Estimated by a model fitted to DFT

Task: estimate the surrogate r²SCAN+rVV10 result for Sb2S3(100) (Pnma) covered by MgAu(110) (Pm-3m) (remark: this method failed a lab check: work of separation).
Answer: work of separation 0.68 J/m²

Q: What does surrogate r²SCAN+rVV10 give for Ca2SiO4(100) (Pnma) covered by BaMoO3(110) (Pm-3m) (remark: this method failed a lab check: work of separation)?
A: The work of separation is 0.91 J/m².

Q: What does surrogate r²SCAN+rVV10 give for P63/mmc Zn(0001) on P21/m Pt6Si5(001)?
A: The work of separation is 2.44 J/m².

Task: estimate the surrogate r²SCAN+rVV10 result for Si2CN4(100) (Aea2) covered by V3Sn(100) (Pm-3n) (remark: this method failed a lab check: work of separation).
Answer: work of separation 1.82 J/m²

Q: What does surrogate r²SCAN+rVV10 give for P6/mmm LaGa2(10-11) on P-4m2 InGaAs2(100) [zincblende (110)] (remark: this method failed a lab check: work of separation)?
A: The work of separation is 1.48 J/m².

Q: What does surrogate r²SCAN+rVV10 give for Y3GaO6(110) (Cmc2_1) covered by LuMg(110) (Pm-3m) (remark: this method failed a lab check: work of separation)?
A: The work of separation is 2.46 J/m².

Task: estimate the surrogate r²SCAN+rVV10 result for P63/mmc Ru(0001) on R-3m KDyS2(0001) (remark: this method failed a lab check: work of separation).
Answer: work of separation 0.42 J/m²

Q: What does surrogate r²SCAN+rVV10 give for PtIn2(110) (Fm-3m) covered by Ir3Ge7(110) (Im-3m)?
A: The work of separation is 2 J/m².

Task: estimate the surrogate r²SCAN+rVV10 result for BaZrO3(110) (Pm-3m) covered by GeO2(100) (P4_2/mnm).
Answer: work of separation 1.68 J/m²

Q: What does surrogate r²SCAN+rVV10 give for Ag(111) deposited on NbB(010) (remark: this method has passed no lab check, and failed one on pairs that react)?
A: The work of separation is 2.85 J/m².

Q: What does surrogate r²SCAN+rVV10 give for P4/nmm LaCuOSe(101) on R-3 Y6WO12(10-11)?
A: The work of separation is 1.4 J/m².

Q: What does surrogate r²SCAN+rVV10 give for FeRh(100) (Pm-3m) covered by MoB(001) (I4_1/amd)?
A: The work of separation is 5.24 J/m².

Q: What does surrogate r²SCAN+rVV10 give for YB2(10-11) (P6/mmm) covered by Ti5Si4(001) (P4_12_12)?
A: The work of separation is 3.86 J/m².

Task: estimate the surrogate r²SCAN+rVV10 result for Al2O3(100) (C2/m) covered by ZrS(001) (P4/nmm) (remark: this method failed a lab check: work of separation).
Answer: work of separation 0.41 J/m²

Task: estimate the surrogate r²SCAN+rVV10 result for NaMgAs(001) (P4/nmm) covered by K2SnCl6(100) (Fm-3m).
Answer: work of separation 0.28 J/m²

Q: What does surrogate r²SCAN+rVV10 give for SrAu2O4(110) (I4_1/a) covered by Co2MnSi(110) (Fm-3m) (remark: this method failed a lab check: work of separation)?
A: The work of separation is 3 J/m².

Q: What does surrogate r²SCAN+rVV10 give for PbO(100) (Pbcm) covered by Ti3AlN(100) (Pm-3m) (remark: this method failed a lab check: work of separation)?
A: The work of separation is 0.72 J/m².

Task: estimate the surrogate r²SCAN+rVV10 result for R-3m PtCoO2(11-20) on Fm-3m Pd(100).
Answer: work of separation 2.58 J/m²

Task: estimate the surrogate r²SCAN+rVV10 result for SmRh(110) (Pm-3m) covered by HoRh(111) (Pm-3m).
Answer: work of separation 2.96 J/m²

Task: estimate the surrogate r²SCAN+rVV10 result for Be(0001) deposited on InTaO4(−111) (remark: this method failed a lab check: a work of adhesion's change between two substrates).
Answer: work of separation 1.51 J/m²

Task: estimate the surrogate r²SCAN+rVV10 result for Nb(110) deposited on SrO(110) (remark: this method failed a lab check: a work of adhesion's change between two substrates).
Answer: work of separation 2.03 J/m²

Q: What does surrogate r²SCAN+rVV10 give for I4/mmm Hf3Te2(001) on I4/mmm ZrH2(101)?
A: The work of separation is 0.59 J/m².

Task: estimate the surrogate r²SCAN+rVV10 result for BaBiO3(111) (C2/m) covered by SrS(100) (Fm-3m).
Answer: work of separation 0.78 J/m²

Q: What does surrogate r²SCAN+rVV10 give for Xe(110) (Fm-3m) covered by Zn2SnO4(010) (Imma) [spinel (110)]?
A: The work of separation is 0.26 J/m².

Q: What does surrogate r²SCAN+rVV10 give for FeAs2(101) (Pnnm) covered by KBiS2(10-14) (R-3m)?
A: The work of separation is 0.97 J/m².

Q: What does surrogate r²SCAN+rVV10 give for GeSb2Te4(0001) (R-3m) covered by Rb2SnCl6(111) (Fm-3m)?
A: The work of separation is 0.23 J/m².

Task: estimate the surrogate r²SCAN+rVV10 result for ZnAs(010) (Pbca) covered by PaAs2(001) (P4/nmm) (remark: this method failed a lab check: work of separation).
Answer: work of separation 0.9 J/m²

Task: estimate the surrogate r²SCAN+rVV10 result for ScPt(110) (Pm-3m) covered by PtSb(10-10) (P6_3/mmc).
Answer: work of separation 2.19 J/m²

Task: estimate the surrogate r²SCAN+rVV10 result for LaPt2(111) (Fd-3m) covered by YbSi2(11-21) (P6/mmm).
Answer: work of separation 2.81 J/m²

Task: estimate the surrogate r²SCAN+rVV10 result for Ta3AlC2(0001) (P6_3/mmc) covered by HoTe(100) (Fm-3m).
Answer: work of separation 2.24 J/m²

Q: What does surrogate r²SCAN+rVV10 give for AgScSe2(10-10) (P-3m1) covered by V2AlC(0001) (P6_3/mmc) (remark: this method failed a lab check: work of separation)?
A: The work of separation is 2.79 J/m².

Task: estimate the surrogate r²SCAN+rVV10 result for P4mm BaTiO3(100) on Pnma PrScO3(101).
Answer: work of separation 2.52 J/m²